compound  space group  system  functional  remark  result
NbAlCu2O5  C2/c  -  ML-r²SCAN, quasi-harmonic to first order  -  mean linear thermal expansion at 300 K by r2SCAN 4.0 10⁻⁶/K
P63/mmc GaSe(0001) on I4/mmm BaO2(001)  -  -  ML-r²SCAN+rVV10 with HSE06 band edges  -  valence offset (film less substrate) 0.34 eV
Fm-3m Co2FeAl(100) on I4/mmm Th2N2Te(103)  -  -  ML-r²SCAN+rVV10 with HSE06 band edges  this method failed a lab check  electron barrier 0.84 eV
BeTe  P6<sub>3</sub>mc, hexagonal  Sb-for-Te substitution  an ML model of the study of a defect (r²SCAN+rVV10, against HSE06's band edges, with one trapped carrier's self-interaction removed)  further charges may be stable  defect's formation energy in mid-gap, under the growth that favours it 0.11 eV
YAgMgF6  P42nm  Zr on Y's site  ML-r²SCAN with HSE06 band edges  further charges may be stable  transition level above valence band (+1/0) 4.08 eV
YRh3B  Pm-3m  (111) surface  ML-RPBE  -  adsorption energy of N by RPBE -0.77 eV
Na<sub>3</sub>PuBr<sub>6</sub>  Pm, monoclinic  -  ML-r²SCAN+rVV10  -  hole mass 23.3 m_e
Cs<sub>4</sub>SiI<sub>3</sub>  I-43m, cubic  (110) slab  ML-r²SCAN+D4  -  ionization potential 2.84 eV